Estimated by a model fitted to DFT

According to ML-HSE06, a complex of La replacing a Hf atom and Li in place of one Hf atom in monoclinic HfO2 (remark: shallow levels aren't counted) has an energy of the +1/0 transition above the valence band top of 0.51 eV. According to ML-predicted HSE06, Zn on In's site next to interstitial N in bixbyite In2O3 (space group Ia-3) (remark: shallow levels aren't counted) has a +2/+1 level, VBM-referenced of 0.96 eV. At the ML-HSE06 level, the Cu_Al-Cl_i complex in sapphire (Al2O3) shows an association energy for Cu_Al(0) + Cl_i(+1) → Cu_Al–Cl_i(+1) of 1.2 eV. According to ML-HSE06, a nearest-neighbor pair of In on the Si site and a F atom occupying a Si site in 3C-SiC has a charge-conserving binding energy for F_Si(0) + In_Si(-1) → F_Si–In_Si(-1) of 0.93 eV. According to ML-estimated r2SCAN, Ta_int^0 in ZnSe (zinc-blende) has a kinetic barrier to long-range diffusion of 1.14 eV. At the ML-estimated HSE06 level, a complex of Sn occupying one B site and F at a site normally held by N at nearest-neighbour separation in h-BN (space group P63/mmc) (remark: shallow levels aren't counted) shows a E(-1/-2) − E_VBM of 5.44 eV. According to ML-predicted HSE06, Hf atom at an interstitial site in charge state +2 in Ga2O3 (β-phase) has a migration barrier of 1.98 eV. According to surrogate HSE06, substitutional sulfur on the oxygen sublattice paired with scandium substituting for titanium in rutile TiO2 (remark: shallow levels aren't counted) has a transition level above valence band (+5/+3) of 1.22 eV.